{"compound": "TiCoN", "space_group": "P-62m", "method": "ML-DFT-r2SCAN", "rms Fermi velocity [×10⁵ m/s]": 2.3}
{"compound": "Ti4Pt2Cu3", "space_group": "P-3m1", "method": "ML-DFT-r2SCAN", "rms Fermi velocity [×10⁵ m/s]": 2.4}
{"compound": "Co3Ru4Ga", "space_group": "Pmmm", "method": "ML-DFT-r2SCAN", "rms Fermi velocity [×10⁵ m/s]": 3.2}
{"compound": "Y4AuGa8", "space_group": "Pmm2", "method": "ML-DFT-r2SCAN", "rms Fermi velocity [×10⁵ m/s]": 5.2}
{"compound": "Hf5Ge2Bi", "space_group": "I4/mcm", "method": "ML-DFT-r2SCAN", "rms Fermi velocity [×10⁵ m/s]": 2.7}
{"compound": "Ba3Ca2Bi6Au5", "space_group": "Cmm2", "method": "ML-r2SCAN+rVV10", "rms Fermi velocity [×10⁵ m/s]": 5.6}
{"compound": "Sr2CaPt", "space_group": "P4/nmm", "method": "ML-DFT-r2SCAN", "rms Fermi velocity [×10⁵ m/s]": 4.4}
{"compound": "CaNi2Sn", "space_group": "R-3m", "method": "ML-DFT-r2SCAN", "rms Fermi velocity [×10⁵ m/s]": 6.2}
{"compound": "PdTaW", "space_group": "P-62m", "method": "ML-DFT-r2SCAN", "rms Fermi velocity [×10⁵ m/s]": 3.8}
{"compound": "NaOs2O6", "space_group": "Fd-3m", "method": "ML-DFT-r2SCAN", "rms Fermi velocity [×10⁵ m/s]": 2.2}
{"compound": "Sc2MgCTe", "space_group": "P4/mmm", "method": "ML-DFT-r2SCAN", "rms Fermi velocity [×10⁵ m/s]": 4.9}
{"compound": "Mn2CoNi", "space_group": "P4mm", "method": "ML-DFT-r2SCAN", "rms Fermi velocity [×10⁵ m/s]": 3.3}
{"compound": "Ag4Zn8In", "space_group": "I4/mmm", "method": "ML-DFT-r2SCAN", "rms Fermi velocity [×10⁵ m/s]": 10}
{"compound": "Y9MgSc2In5", "space_group": "Pc", "method": "ML-DFT-r2SCAN", "rms Fermi velocity [×10⁵ m/s]": 1.9}
{"compound": "Y6RuAu5", "space_group": "Immm", "method": "ML-DFT-r2SCAN", "rms Fermi velocity [×10⁵ m/s]": 5.4}
{"compound": "ZrRuPt2", "space_group": "P4/mmm", "method": "ML-DFT-r2SCAN", "rms Fermi velocity [×10⁵ m/s]": 5.0}
{"compound": "La3Fe8Al", "space_group": "P3m1", "method": "ML-DFT-r2SCAN", "rms Fermi velocity [×10⁵ m/s]": 1.7}
{"compound": "Fe2Ni4Bi7Te7", "space_group": "C2/m", "method": "ML-r2SCAN+rVV10", "rms Fermi velocity [×10⁵ m/s]": 3.0}
{"compound": "Sr2Pd", "space_group": "C2/m", "method": "ML-r2SCAN+rVV10", "rms Fermi velocity [×10⁵ m/s]": 4.4}
{"compound": "CaScRh2Al", "space_group": "I-4m2", "method": "ML-DFT-r2SCAN", "rms Fermi velocity [×10⁵ m/s]": 4.8}
{"compound": "BaAg4Au", "space_group": "F-43m", "method": "ML-DFT-r2SCAN", "rms Fermi velocity [×10⁵ m/s]": 6.4}
{"compound": "Hf3NiMo2", "space_group": "P4/mmm", "method": "ML-DFT-r2SCAN", "rms Fermi velocity [×10⁵ m/s]": 4.1}
{"compound": "Ni3In2Ge", "space_group": "P6/mmm", "method": "ML-DFT-r2SCAN", "rms Fermi velocity [×10⁵ m/s]": 5.9}
{"compound": "La8Ge2Sb", "space_group": "P3m1", "method": "ML-DFT-r2SCAN", "rms Fermi velocity [×10⁵ m/s]": 1.9}
{"compound": "CaMgBi", "space_group": "Pnma", "method": "ML-DFT-r2SCAN", "rms Fermi velocity [×10⁵ m/s]": 4.3}
{"compound": "PuMg2", "space_group": "P6_3/mmc", "method": "ML-DFT-r2SCAN", "rms Fermi velocity [×10⁵ m/s]": 1.9}
{"compound": "Rh8Zn2Te", "space_group": "Immm", "method": "ML-DFT-r2SCAN", "rms Fermi velocity [×10⁵ m/s]": 2.7}
{"compound": "Hf3PtAl3Si2", "space_group": "P-62m", "method": "ML-DFT-r2SCAN", "rms Fermi velocity [×10⁵ m/s]": 3.1}
{"compound": "La2LiZn3Ge4", "space_group": "P-4m2", "method": "ML-DFT-r2SCAN", "rms Fermi velocity [×10⁵ m/s]": 8}
{"compound": "BaSiBi2", "space_group": "C2/c", "method": "ML-r2SCAN+rVV10", "rms Fermi velocity [×10⁵ m/s]": 5.0}
{"compound": "Ti2SiSe2", "space_group": "P-3m1", "method": "ML-DFT-r2SCAN", "rms Fermi velocity [×10⁵ m/s]": 3.9}
{"compound": "CaAuGa3", "space_group": "I4mm", "method": "ML-DFT-r2SCAN", "rms Fermi velocity [×10⁵ m/s]": 9}